In place of calculations or measurements, all entries below give a machine-learned model's estimate of what the named method would yield. Some random noise has been added.

System: SiGe (F-43m) containing the Sc_i defect and Pd occupying one Ge site as nearest neighbours; functional: ML-estimated HSE06; pair binding energy (energy of the isolated neutral defects minus that of the neutral pair): about 2.0 eV.
Within ML-estimated HSE06, the neutral binding energy (referenced to the two isolated neutral defects, positive if pairing is favoured) for monolayer MoSe2 containing Bi on the Se sublattice and a single Ru adatom as nearest neighbours comes to 1.4 eV.
We report the ML-estimated HSE06 binding energy (neutral pair relative to its separate neutral parts, positive if bound) for a substitutional Ga atom paired with substitutional Br at nearest-neighbour distance in Ge as about 1.4 eV.
Density functional theory with ML-estimated HSE06 puts the total binding energy (fully separated minus clustered, neutral charge states throughout) for a cluster of three Te and one P substituted next to a vacancy in Ge at 8.4 eV.
Estimated work of adhesion (energy per area to part the interface into relaxed surfaces, leaving the impurity where the energy is lower) for the Pd(001)/Sr-ended SrSnO3(010) (orthorhombic perovskite structure) boundary decorated with 3.1e14 Zr atoms per square centimetre (remark: not checked against measurements) (ML-estimated r2SCAN): about 1.8 J/m2.
The ML-estimated r2SCAN functional places the minimum segregation energy (interface minus semiconductor interior, at the most favourable site) for the Zn_Ge substitutional defect at the interface that Ge(111) forms with PtGe2 (remark: an idealized interface) at -0.7 eV.
ML-estimated r2SCAN predicts the relaxed work of separation (impurity left on the energetically preferred surface) for Ti-ended Ti5Si3(10-11) (Mn5Si3 structure) covered first with a sheet density of 4.9e14 O atoms per cm² and then with Ag(111) (remark: not checked against measurements) to be about 1.0 J/m2.
We report the ML-estimated r2SCAN interfacial work of separation (both surfaces relaxed, impurity retained by the one that binds it more strongly) for W(110) bonded to delafossite-type PtCoO2(11-20) with 13.9 atoms/nm² of B in between (remark: not checked against measurements) as about 3.1 J/m².
Estimated pair stabilization energy (energy saved by combining two neutral defects into a neutral complex) for one H atom in place of a host O atom and the Au_Ge substitutional defect side by side in quartz-type GeO2 (ML-estimated HSE06): 3.07 eV.
Question: For a single B interstitial paired with Na substituting for B at nearest-neighbour distance in zinc-blende BAs, what is the pair dissociation energy (energy needed to split the neutral pair into isolated neutral defects) in ML-estimated HSE06? Answer: 4.70 eV.
Density functional theory with ML-estimated HSE06 puts the binding energy (energy released when two neutral defects form a neutral pair) for a defect pair in SiGe (F-43m) with substitutional Sc on the Ge site next to Sc on the Si sublattice at 2.05 eV.
For the binding energy (neutral pair relative to its separate neutral parts, positive if bound) for the Al_i defect paired with one Cu atom in an interstitial position at nearest-neighbour distance in zinc-blende CdTe, the ML-estimated HSE06 value is about 0.7 eV.
System: a film of Au(001) on CoSi(110) (FeSi structure) with Cr at a coverage of 0.40 ML at the interface (remark: this method has passed no lab check, and failed one on pairs that react); functional: ML-estimated r2SCAN+rVV10; relaxed work of separation: 2.8 J/m2.
